# ML estimates for materials that may not exist (not simulated directly)

Compound, Theory, Remark, Separation work [J/m^2]
rhombohedral indium monoselenide (0001) on top of orthorhombic Cs2P3(100), ML-r2SCAN+rVV10, this method failed a lab check, 0.2
trigonal magnesium iodide (0001) on top of orthorhombic YGe3(010), ML-r2SCAN+rVV10, this method failed a lab check, 0.6
Cmcm Nb2B3(111) on R-3m LaCuO2(11-20), ML-r2SCAN+rVV10, this method failed a lab check, 1.7
tetragonal magnesium fluoride (110) on top of orthorhombic nickel monosilicide (111), ML-r2SCAN+rVV10, this method failed a lab check, 0.7
cubic scandium arsenide (100) on top of cubic titanium cobalt antimonide (110), ML-r2SCAN+rVV10, this method failed a lab check, 1.8
chalcopyrite silver aluminum telluride (101) on top of orthorhombic strontium bismuth tantalate (100), ML-r2SCAN+rVV10, this method failed a lab check, 1.0
cubic strontium fluoride (111) on top of monoclinic Ba2Bi2O5(100), ML-r2SCAN+rVV10, this method failed a lab check, 0.4
cubic iridium(100) on top of chalcopyrite silver aluminum telluride (101), ML-r2SCAN+rVV10, this method failed a lab check, 2.6
Ibam SiSe2(110) on R-3c Al2O3(0001), ML-r2SCAN+rVV10, this method failed a lab check, 0.4
"indium monoselenide (0001) [P-6m2] on top of fluorite thorium dioxide (110), lattice match 2", ML-r2SCAN+rVV10, this method failed a lab check, 0.4
rhombohedral GST124(0001) on top of cubic barium stannate (100), ML-r2SCAN+rVV10, this method failed a lab check, 0.5
perovskite gadolinium orthogallate (110) on top of tetragonal barium titanate (100), ML-r2SCAN+rVV10, this method failed a lab check, 2.1